Learned estimates of DFT results for known or invented materials:

## interface of In₀.₁₈₇₅Ga₀.₈₁₂₅As₀.₅₆₂₅P₀.₄₃₇₅ with In₀.₃₁₂₅Al₀.₆₈₇₅As₀.₁₂₅P₀.₈₇₅ grown on GaAs(001)
ML-HSE06 + spin-orbit coupling results
remark: this method failed a lab check
conduction-band offset (second layer minus the first layer): -0.02 eV

## Al9PSe2O9 in R-3
ML-r2SCAN results
average electron effective mass: 0.59 m₀

## bilayer FeAsSe3
ML-r2SCAN+rVV10 results
remark: this method failed a lab check
separation energy per unit area: 0.306 J m⁻²

## MoY/a-ZrO₂
ML-r2SCAN results
remark: a learned potential made the glass; this method failed a lab check
EWF: 3.57 eV

## a-Sb₁₈Ag₁₁Se₇₁
ML-r2SCAN with HSE06's shift results
remark: a learned potential made the glass; this method failed a lab check
predicted optical gap E_opt from Tauc extrapolation: 0.95 eV

## monoclinic BeLi₂GeTe₄ in Pc, #7, lanthanum atom occupying a beryllium lattice site
ML-r2SCAN with HSE06 band edges results
remark: further charges may be stable
donor level (+/0) above Ev: 1.21 eV

## tetragonal Au₂Bi₄ZrSe₇O₅ in P4/m, #83
ML-HSE06 results
formation enthalpy: -0.88 eV/atom

## tin diselenide monolayer in contact with dicalcium nitride
ML-r2SCAN+rVV10 results
unrelaxed W_sep: 2.68 J m⁻²

## monoclinic Rh₄₈W₂₃Ge in Pm, #6
ML-r2SCAN results
predicted Eg: 0.00 eV

## amorphous 78.8SiO₂–18.2La₂O₃–3Y₂O₃ (mol%)
ML-r2SCAN+rVV10 results
remark: a learned potential made the glass
gravimetric density: 3.89 g/cm³

## ilmenite-type calcium metastannate
ML-HSE06, on the structure from r2SCAN results
high-frequency dielectric constant (HSE06): 3.42

## aluminum phosphide (001)/barium monosilicide interface
ML-r2SCAN results
interface energy: 0.00 J m⁻²

## tetragonal copper gallium sulfide (110)/trigonal gallium phosphate (10-10) heterostructure
ML-r2SCAN+rVV10 with HSE06 band edges results
valence-band offset (film minus the substrate): 4.58 eV

## orthorhombic MnK₂O₅ in Imm2, #44
ML-r2SCAN results
formation enthalpy: -1.37 eV/atom

## a-Te₀.₃₈Y₀.₃₁Si₀.₃₁O₁.₃₈₈N₀.₃₀₅
ML-r2SCAN+rVV10 results
remark: a learned potential made the glass
gravimetric density: 4.74 g/cm³

## tetragonal Li₂BGe in P4/mmm, #123
ML-r2SCAN results
bare plasma frequency ωpl: 7.31 eV

## monoclinic LiSiSbO₅ (010) in Cc, #9
ML-r2SCAN+rVV10 results
E_surf: 1.64 J m⁻²

## triclinic Mg₄NaP₃ in P-1, #2
ML-r2SCAN results
remark: without LO-TO splitting
highest optical phonon frequency at Γ: 383 cm^-1

## trigonal SnCuNaP₂S₆ in P31m, #157
ML-HSE06 with spin-orbit coupling where it matters, averaged at 300 K results
HSE06 mean hole effective mass mh*: 1.56 m₀

## cubic AgSc (110) in Pm-3m, #221
ML-PBEsol results
work function: 3.73 eV

## crystalline Lu on amorphous HfSiO4 with 4.5 O/nm² between them
ML-r2SCAN results
remark: a learned potential made the glass; this method failed a lab check
EWF: 3.66 eV

## amorphous SiO2/HfO2 with an oxide layer of 75% Ho and 25% Ba
ML-r2SCAN results
remark: a learned potential made the glass; this method failed a lab check; the HfO2 is largely crystalline
Vt shift: -0.663 V

## orthorhombic ZrCuNaS₃ in Cmcm, #63
ML-r2SCAN results
mh: 0.71 m₀

## orthorhombic TiBa₅P₄F₂ in Amm2, #38
ML-r2SCAN results
average electron effective mass: 0.93 m₀

## tetragonal barium tritelluride (001) with an antifluorite sodium telluride (111) overlayer
ML-r2SCAN+rVV10 results
remark: this method failed a lab check
work of separation per unit area: 0.22 J m⁻²

## hexagonal Al₁₂Pt₇Sc₂ in P-6, #174
ML-r2SCAN results
formation enthalpy: -1.01 eV/atom

## cubic SnNiFeMn (110) in F-43m, #216
ML-r2SCAN results
work function: 4.46 eV

## a-Si₀.₆₂B₀.₃₈O₀.₈₃₁N₀.₆₅₃
ML-r2SCAN+rVV10 results
remark: a learned potential made the glass
formation energy E_f: -1.92 eV/atom

## monoclinic BiLi₄Na₈Sb₃ in Pc, #7
ML-r2SCAN+rVV10 results
formation enthalpy: -0.62 eV/atom

## Ga₂AsP (001)/HfPt₃ interface
ML-r2SCAN results
interface energy: 1.10 J m⁻²

## amorphous 73TiO₂–15ZrO₂–12WO₃ (mol%)
ML-r2SCAN with HSE06's shift results
remark: a learned potential made the glass; this method failed a lab check
predicted optical gap E_opt from Tauc extrapolation: 3.99 eV

## La27Mg4In2Ga3 in Pmmm
ML-r2SCAN results
formation enthalpy: -0.21 eV/atom